# Approximate values from a learned model for known or invented materials

- Sr<sub>3</sub>Mn<sub>7</sub>GeRu (space group #3): ML-DFT (r2SCAN) interband imaginary permittivity ε″ at 1.5 eV 20
- CaNi<sub>2</sub>Au (space group #123): ML-DFT (r2SCAN) interband imaginary permittivity ε″ at 1.5 eV 27
- Zn3In2Ir9Rh6 (space group R32): ML-DFT (r2SCAN) interband imaginary permittivity ε″ at 1.5 eV 46
- YW2B2 (space group I4/mmm): ML-DFT (r2SCAN) interband imaginary permittivity ε″ at 1.5 eV 20
- Ca<sub>3</sub>Ti<sub>3</sub>VReB<sub>16</sub> (space group #99): ML-DFT (r2SCAN) interband imaginary permittivity ε″ at 1.5 eV 19
- LaAl3Zn6Fe9Pd13 (space group I4/mmm): ML-DFT (r2SCAN) interband imaginary permittivity ε″ at 1.5 eV 25
- Rh<sub>8</sub>LaSi<sub>2</sub> (space group #12): ML-DFT (r2SCAN) interband imaginary permittivity ε″ at 1.5 eV 40
- Ba<sub>2</sub>LaZn<sub>2</sub>Si<sub>2</sub> (space group #71): ML-DFT (r2SCAN) interband imaginary permittivity ε″ at 1.5 eV 16
- Sr<sub>3</sub>Au<sub>2</sub>Si<sub>2</sub> (space group #12): ML-DFT (r2SCAN) interband imaginary permittivity ε″ at 1.5 eV 13
- Ge<sub>3</sub>Mn<sub>2</sub>Ru (space group #123): ML-DFT (r2SCAN) interband imaginary permittivity ε″ at 1.5 eV 27
- Sr<sub>2</sub>PdNi<sub>4</sub>As<sub>3</sub> (space group #115): ML-DFT (r2SCAN) interband imaginary permittivity ε″ at 1.5 eV 17
- La<sub>3</sub>Rh<sub>2</sub>Fe<sub>9</sub> (space group #71): ML-DFT (r2SCAN) interband imaginary permittivity ε″ at 1.5 eV 29
- YInNi<sub>2</sub>Rh<sub>3</sub>O<sub>7</sub> (space group #216): ML-r²SCAN+rVV10 interband imaginary permittivity ε″ at 1.5 eV 6
- K<sub>3</sub>BaPt<sub>8</sub> (space group #160): ML-DFT (r2SCAN) interband imaginary permittivity ε″ at 1.5 eV 30
- SrCoSn (space group #198): ML-DFT (r2SCAN) interband imaginary permittivity ε″ at 1.5 eV 20
- NiRh<sub>2</sub>GaSb (space group #123): ML-DFT (r2SCAN) interband imaginary permittivity ε″ at 1.5 eV 27